# Estimates from a network trained on simulations for materials that may not exist

Compound  Space group  System  Method  Remark  Result
Ti3GeO8(0 1 0) slab  P2_1/c  from the bulk band edges  ML-r2SCAN meta-GGA  -  ionisation energy 7.99 eV
SrSiN2  P2_1/c  S atom occupying a N lattice site  ML-r2SCAN with HSE06 band edges  further charges may be stable  charge-state transition level (0/1+) referenced to the VBM 3.20 eV
CdNb39Sm39O  Pm  (100) surface  ML-RPBE  -  DFT (RPBE) adsorption energy for H* -0.82 eV
Ag–Sb–Te glass (14 at.% Ag, 40 at.% Sb and 46 at.% Te)  -  -  ML-r2SCAN+rVV10  a learned potential made the glass  elastic modulus 26.4 GPa
SrIrSn  P-62m  -  ML-r2SCAN meta-GGA  -  estimated Eg 0.00 eV
Pb5MnSb2O11  Cmcm  -  ML-r2SCAN+U  -  formation energy -1.56 eV per atom
HgBeTe2  I-42d  -  ML-r2SCAN meta-GGA  -  static εr 14.3
Ca3Ni4Si4  Fmmm  -  ML-r2SCAN meta-GGA  -  estimated Eg 0.00 eV